# Machine-learning estimates (not calculations)

We ran ML-r²SCAN+rVV10 on SrZn2P2(0001) covered by Ba2ZrS4(001) (remark: this method failed a lab check) and found that its ideal work of separation (W_sep) is 0.7 J/m2.

When Cmcm Hf3AlN(001) on Pn-3m Cu2O(110) is calculated with ML-r²SCAN+rVV10 (remark: this method failed a lab check), the ideal work of separation (W_sep) is 4.0 J/m2.

When gallium arsenide (100) covered by ScPtSb(100), fit 2 is calculated with ML-r²SCAN+rVV10 (remark: this method failed a lab check), the ideal work of separation (W_sep) is 1.8 J/m2.

When ruthenium(10-10) covered by ScNi2(100) is calculated with ML-r²SCAN+rVV10 (remark: this method failed a lab check), the ideal work of separation (W_sep) is 4.7 J/m2.

When aluminum phosphide (100) covered by SRO(010) is calculated with ML-r²SCAN+rVV10 (remark: this method failed a lab check), the ideal work of separation (W_sep) is 3.0 J/m2.

We ran ML-r²SCAN+rVV10 on ruthenium(10-11) covered by Co2Al9(101), fit 4 (remark: this method failed a lab check) and found that its ideal work of separation (W_sep) is 4.8 J/m2.

When magnesium tungstate (010) covered by calcium hexafluoroplatinate (11-20) is calculated with ML-r²SCAN+rVV10 (remark: this method failed a lab check), the ideal work of separation (W_sep) is 0.5 J/m2.

We ran ML-r²SCAN+rVV10 on sodium fluoride (100) covered by AlInN2(110) [wurtzite (10-10)], fit 2 (remark: this method failed a lab check) and found that its ideal work of separation (W_sep) is 0.8 J/m2.

When zinc selenide (110) covered by RbLuSe2(0001) is calculated with ML-r²SCAN+rVV10 (remark: this method failed a lab check), the ideal work of separation (W_sep) is 0.2 J/m2.

We ran ML-r²SCAN+rVV10 on barium sulfide (100) covered by sodium(110) (remark: this method failed a lab check) and found that its ideal work of separation (W_sep) is 0.3 J/m2.

We ran ML-r²SCAN+rVV10 on magnesium germanide (111) covered by iridium monosilicide (011) (remark: this method failed a lab check) and found that its ideal work of separation (W_sep) is 1.6 J/m2.

When hexagonal niobium nitride (10-10) covered by nickel(II) sulfide (10-11) is calculated with ML-r²SCAN+rVV10 (remark: this method failed a lab check), the ideal work of separation (W_sep) is 1.1 J/m2.